Surrogate-model predictions

TmAu(110) grown on TbMg(110) was studied in ML-r2SCAN+rVV10, where its interface separation energy equals 1.96 J/m2.

Within ML-r2SCAN+rVV10, Li(100) grown on Sr2TiO4(001) (remark: this method failed a lab check: work of separation) is found to have an interface separation energy of 1.03 J/m2.

CoAl(110) bonded to KBr(110) was studied in ML-r2SCAN+rVV10 (remark: this method failed a lab check: a work of adhesion's change between two substrates), where its work of interfacial separation per unit area equals 0.37 J/m2.

Within ML-r2SCAN+rVV10, P42/nmc ZrO2(100) on Fm-3m BaF2(110) is found to have an interface separation energy of 0.98 J/m2.

Within ML-r2SCAN+rVV10, Nb6C5(110) grown on WTe2(001) is found to have an interface separation energy of 1.3 J/m2.

Mg(10-11) grown on hexagonal La(0001) was studied in ML-r2SCAN+rVV10, where its interface separation energy equals 1.61 J/m2.

Pnma CaSnO3(010) on P21/c Pb2O3(10-1) was studied in ML-r2SCAN+rVV10, where its interface separation energy equals 1.32 J/m2.

Within ML-r2SCAN+rVV10, Pm-3m YbIn(111) on F-43m InSb(100) (remark: this method failed a lab check: work of separation) is found to have an interface separation energy of 1.45 J/m2.

Within ML-r2SCAN+rVV10, Mo3Al2C(100) grown on CaO(100) (remark: this method failed a lab check: work of separation) is found to have an interface separation energy of 1.69 J/m2.

Tm(10-10) grown on WS2(0001) was studied in ML-r2SCAN+rVV10 (remark: this method failed a lab check: work of separation), where its interface separation energy equals 1.7 J/m2.

Ti2AlN(0001) grown on NbRh3(100) was studied in ML-r2SCAN+rVV10, where its interface separation energy equals 5.73 J/m2.

Within ML-r2SCAN+rVV10, P63/mmc AuSn(10-10) on P4/mmm SrNb4O6(001) is found to have an interface separation energy of 1.07 J/m2.

Within ML-r2SCAN+rVV10, ZrRu(110) grown on BaCl2(001) (remark: this method failed a lab check: work of separation) is found to have an interface separation energy of 0.88 J/m2.

HfSi2(010) grown on orthorhombic perovskite BaTiO3(100) was studied in ML-r2SCAN+rVV10 (remark: this method failed a lab check: work of separation), where its interface separation energy equals 2.34 J/m2.

Al(110) grown on HfS2(0001) was studied in ML-r2SCAN+rVV10 (remark: this method failed a lab check: work of separation), where its interface separation energy equals 0.57 J/m2.

Within ML-r2SCAN+rVV10, CoPt(001) grown on Sr2ZnN2(001) (remark: this method failed a lab check: work of separation) is found to have an interface separation energy of 1.13 J/m2.

Ta(110) grown on NiB(111) was studied in ML-r2SCAN+rVV10, where its interface separation energy equals 5.1 J/m2.

P-3m1 SnS2(0001) on C2/c LuNbO4(22-1) was studied in ML-r2SCAN+rVV10, where its interface separation energy equals 0.3 J/m2.

Cr3C(011) grown on ZrSi(010) was studied in ML-r2SCAN+rVV10, where its interface separation energy equals 4.07 J/m2.

Within ML-r2SCAN+rVV10, Pt(111) grown on VIr3(100) is found to have an interface separation energy of 5.73 J/m2.

Within ML-r2SCAN+rVV10, trigonal Pr2O3(0001) grown on GaP(111)B is found to have an interface separation energy of 1.17 J/m2.

NdSe(100) grown on InF3(11-20) was studied in ML-r2SCAN+rVV10 (remark: this method failed a lab check: work of separation), where its interface separation energy equals 2.48 J/m2.

Within ML-r2SCAN+rVV10, HoHg(100) grown on SrSe(100) (remark: this method failed a lab check: work of separation) is found to have an interface separation energy of 1 J/m2.

Within ML-r2SCAN+rVV10, Re(0001) bonded to VN(001) (remark: this method has passed no lab check, and failed one on pairs that react) is found to have a work of interfacial separation per unit area of 2.64 J/m2.